Wherever a method is named below, the value is a machine-learned estimate of what it would give, not a calculation or measurement. Some random noise has been added.

Estimated HSE06 puts the neutral complex binding energy for SnO2 (P42/mnm) with an interstitial Ta atom sitting right next to interstitial Cu at about -0.7 eV.
In the case of the V/Si(110) interface with the Al interstitial (remark: an idealized interface), the solute segregation energy (energy with the dopant at its preferred interface site less that with it in the semiconductor) from estimated r2SCAN is -2.8 eV.
Applied to the SbPV cluster in germanium, estimated HSE06 gives the total neutral-cluster binding energy as 3.19 eV.
The short answer is that the estimated HSE06 pairing energy (isolated neutral defects minus neutral pair, positive if bound) for a pair of adjacent defects in La2O3 (P-3m1) comprising interstitial H and the Zr interstitial is about 2.0 eV.
System: monolayer WSe2 containing a single Zn adatom and Li at a site normally held by W as nearest neighbours; functional: estimated HSE06; complex binding energy (sum of the two neutral formation energies minus that of the neutral pair): about 2.4 eV.
Estimated r2SCAN | the NiAl(110)/rutile-type MgF2(110) junction incorporating H at 3/4 monolayer coverage (remark: not checked against measurements) | film-substrate work of separation (including relaxation, with the impurity remaining on the surface where it is more stable) | 0.2 J/m²
Method: estimated HSE06; property: defect binding energy (pair and separate parts all uncharged, positive means bound); structure: the nearest-neighbour configuration of the Zn interstitial and a single Zr interstitial in SiGe, ordered as zinc blende (the real alloy is random); value: 0.7 eV.
We consider the 1NN complex of one Cr atom in place of a host N atom with the V_N defect in Si2N2O, for which the estimated HSE06 binding energy (drop in energy from two distant neutral defects to one neutral pair) is 2.0 eV.
Estimated HSE06 puts the neutral binding energy (referenced to the two isolated neutral defects, positive if pairing is favoured) for In occupying one Ge site with a vacant Si site as its nearest neighbour in SiGe, ordered as zinc blende (the real alloy is random) at about 1.7 eV.
What does estimated r2SCAN+rVV10 give for the interfacial work of separation (both surfaces relaxed, impurity retained by the one that binds it more strongly) of the W(110)/SrO-ended cubic perovskite-type SrTiO3(001) boundary decorated with 1.2e15 N atoms per square centimetre (remark: this method failed a lab check: a work of adhesion's change between two substrates)? 1.8 J/m2.
The estimated HSE06 data give the pair binding energy (energy of the isolated neutral defects minus that of the neutral pair) for a complex of an extra W atom between lattice sites and Cl substituting for O at nearest-neighbour separation in La2O3 (P-3m1) as -0.17 eV.
Applied to Cu at an interstitial site at the interface of Si(001) with an overlayer of TiN (rock salt) (remark: an idealized interface), estimated r2SCAN gives the segregation energy (minimum dopant energy over interface sites minus its energy within the semiconductor) as -1.4 eV.
